According to ML-DFT (r2SCAN), orthorhombic SbTe5Y7 (space group Cmcm, no. 63) has a root-mean-square Fermi velocity of 3.00 ×10⁵ m/s.
According to ML-DFT (r2SCAN), orthorhombic Ga2InNb2Ru5Ta (space group Pbam, no. 55) has a root-mean-square Fermi velocity of 3.77 ×10⁵ m/s.
According to ML-DFT (r2SCAN), Ir8ZnAl7 (space group Pm-3m) has a root-mean-square Fermi velocity of 9.5 ×10⁵ m/s.
According to ML-DFT (r2SCAN), Sc4FePd (space group C2/c) has a root-mean-square Fermi velocity of 1.84 ×10⁵ m/s.
At the ML-DFT (r2SCAN) level, rhombohedral C2MnNb (space group R-3m, no. 166) shows a root-mean-square Fermi velocity of 4.54 ×10⁵ m/s.
According to ML-DFT (r2SCAN), tetragonal MgNi4Sb5Sc2Y4 (space group I-4c2, no. 120) has a root-mean-square Fermi velocity of 3.32 ×10⁵ m/s.
According to ML-DFT (r2SCAN), Sr5Pd2 (space group C2/c) has a root-mean-square Fermi velocity of 3.20 ×10⁵ m/s.
According to ML-DFT (r2SCAN), tetragonal Cu4La4Pd13Sb6Sr (space group I-4m2, no. 119) has a root-mean-square Fermi velocity of 4.19 ×10⁵ m/s.
At the ML-DFT (r2SCAN) level, monoclinic HfInMnNb (space group Pm, no. 6) shows a root-mean-square Fermi velocity of 3.02 ×10⁵ m/s.
According to ML-DFT (r2SCAN), hexagonal NY2Zn (space group P6_3/mmc, no. 194) has a root-mean-square Fermi velocity of 3.51 ×10⁵ m/s.
At the ML-r²SCAN+rVV10 level, hexagonal TeY (space group P6_3/mmc, no. 194) shows a root-mean-square Fermi velocity of 4.47 ×10⁵ m/s.
At the ML-DFT (r2SCAN) level, monoclinic Al4La7Pd3Sn5 (space group C2/c, no. 15) shows a root-mean-square Fermi velocity of 2.58 ×10⁵ m/s.
At the ML-DFT (r2SCAN) level, monoclinic Cu2SnZn3 (space group C2/m, no. 12) shows a root-mean-square Fermi velocity of 9.4 ×10⁵ m/s.
At the ML-DFT (r2SCAN) level, tetragonal AlIn3Mg4 (space group P4/mmm, no. 123) shows a root-mean-square Fermi velocity of 13.7 ×10⁵ m/s.
At the ML-DFT (r2SCAN) level, tetragonal CaIn4Mg8 (space group I4/mmm, no. 139) shows a root-mean-square Fermi velocity of 8.3 ×10⁵ m/s.
According to ML-DFT (r2SCAN), cubic Er7Hg7In3Ir5 (space group Pm-3m, no. 221) has a root-mean-square Fermi velocity of 4.49 ×10⁵ m/s.
At the ML-DFT (r2SCAN) level, monoclinic BaO8Ta4 (space group Cm, no. 8) shows a root-mean-square Fermi velocity of 3.45 ×10⁵ m/s.
According to ML-DFT (r2SCAN), LaY5Ge2 (space group Immm) has a root-mean-square Fermi velocity of 2.55 ×10⁵ m/s.
According to ML-DFT (r2SCAN), orthorhombic PdZn5Zr6 (space group Immm, no. 71) has a root-mean-square Fermi velocity of 2.40 ×10⁵ m/s.
According to ML-r²SCAN+U, tetragonal Ca2NiO4 (space group I4/mmm, no. 139) has a root-mean-square Fermi velocity of 2.66 ×10⁵ m/s.
According to ML-r²SCAN+rVV10, monoclinic BiSb2Sc4Se (space group P2/m, no. 10) has a root-mean-square Fermi velocity of 6.04 ×10⁵ m/s.
At the ML-DFT (r2SCAN) level, monoclinic Ba3In7Sn4 (space group C2/m, no. 12) shows a root-mean-square Fermi velocity of 5.53 ×10⁵ m/s.
According to ML-DFT (r2SCAN), monoclinic Ge6MgYb2 (space group C2/m, no. 12) has a root-mean-square Fermi velocity of 3.10 ×10⁵ m/s.
According to ML-DFT (r2SCAN), orthorhombic CoMoP (space group Pnma, no. 62) has a root-mean-square Fermi velocity of 2.39 ×10⁵ m/s.